# Neural-network predictions for real and hypothetical materials (not simulated directly)

Pb2KS2 (P-3m1), K and S on each other's sites, charge: 0; ML-r2SCAN+rVV10; E_f (close antisite pair) 2.27 eV
SnGeO4 (P21/c), (101) surface; ML-r2SCAN+rVV10; valence band maximum below the vacuum level 8.11 eV
monoclinic ZnNaGeSe₃ (Cc, #9), V_{Na} defect; ML-r2SCAN with HSE06 band edges (remark: further charges may be stable); (0/−) CTL above the VBM 0.49 eV
amorphous La40Y33Ga27 oxynitride with 17% N; ML-r²SCAN (remark: a learned potential made the glass); static relative permittivity 21.0